Values estimated by a neural network:

ScRh2Ba3 in No. 63 was studied in ML-r²SCAN, where its volume-normalised absorption cross-section of a small spherical particle in water over 400–700 nm equals 18.1 μm²/μm³. BaCaSb in No. 216 was studied in ML-r2SCAN+rVV10, where its volume-normalised absorption cross-section of a small spherical particle in water over 400–700 nm equals 7.25 μm²/μm³. Ba3LaZn4 in No. 123 was studied in ML-r²SCAN, where its volume-normalised absorption cross-section of a small spherical particle in water over 400–700 nm equals 31.9 μm²/μm³. Within ML-r²SCAN, Ca4LaYAu12 in No. 38 is found to have a volume-normalised absorption cross-section of a small spherical particle in water over 400–700 nm of 27.7 μm²/μm³.